## Co₈FeSc₇F₄₈ [Pmn2₁, #31]
ML-r2SCAN+U results
conduction-band effective mass: 39 m_0

## Mo₂BaTe₄ [P1̄, #2]
ML-r²SCAN results
conduction-band effective mass: 1.09 m_0

## Sn₂AuRbS₆ [I4̄3m, #217]
ML-r2SCAN+rVV10 results
conduction-band effective mass: 0.90 m_0

## Be₂Sr₃O₅ [P1, #1]
ML-r²SCAN results
conduction-band effective mass: 0.50 m_0

## Ga₄HgAs₄Te [I4̄2m, #121]
ML-r2SCAN+rVV10 results
conduction-band effective mass: 0.050 m_0

## YNiWO6 [Pna21]
ML-r2SCAN+U results
conduction-band effective mass: 3.0 m_0

## Ge₂H₆Cd₃Br₆N₂O₂ [Pnnm, #58]
ML-r2SCAN+rVV10 results
conduction-band effective mass: 0.46 m_0

## Au₂CuF₆ [C2/c, #15]
ML-r²SCAN results
conduction-band effective mass: 6.0 m_0

## vanadium oxydifluoride (VOF₂) [Cc, #9]
ML-r2SCAN+U results
conduction-band effective mass: 3.2 m_0

## AgSc₃S₆ [P1̄, #2]
ML-r²SCAN results
conduction-band effective mass: 0.64 m_0

## C₃H₇AsO₇Mg [P2₁2₁2₁, #19]
ML-r2SCAN+rVV10 results
conduction-band effective mass: 4.4 m_0

## Tl₅ErRb₃Br₂F₉ [Cmmm, #65]
ML-r2SCAN+rVV10 results
conduction-band effective mass: 0.55 m_0

## NpScO₄ [R3̄m, #166]
ML-r²SCAN results
conduction-band effective mass: 4.6 m_0

## CsAcTe2 [P63/mmc]
ML-r2SCAN+rVV10 results
conduction-band effective mass: 0.51 m_0

## Ba₄TlAsO₈ [Cmmm, #65]
ML-r²SCAN results
conduction-band effective mass: 0.50 m_0

## Tl₆GePbI₁₂ [I4̄, #82]
ML-r2SCAN+rVV10 results
conduction-band effective mass: 0.68 m_0

## cadmium hydroxychloride (Cd(OH)Cl) [Pmn2₁, #31]
ML-r²SCAN results
conduction-band effective mass: 0.33 m_0

## Ge₁₀H₁₂MgN₁₀O₄S₂ [P2₁/c, #14]
ML-r2SCAN+rVV10 results
conduction-band effective mass: 0.96 m_0

## CdGeBi₃AsO₉ [P1̄, #2]
ML-r²SCAN results
conduction-band effective mass: 0.83 m_0

## NbCs₅O₄F₂ [Amm2, #38]
ML-r²SCAN results
conduction-band effective mass: 0.57 m_0

## SnCaNa₃S₆F₉ [C2/m, #12]
ML-r2SCAN+rVV10 results
conduction-band effective mass: 1.85 m_0

## Ti₂CuCs₃O₆ [P1, #1]
ML-r²SCAN results
conduction-band effective mass: 2.9 m_0

## IrLu₂O₆ [P6₃mc, #186]
ML-r²SCAN results
conduction-band effective mass: 2.9 m_0

## Ca₂SrSe₆S₃ [P6̄, #174]
ML-r2SCAN, without spin-orbit coupling, over all directions results
conduction-band effective mass: 0.42 m_0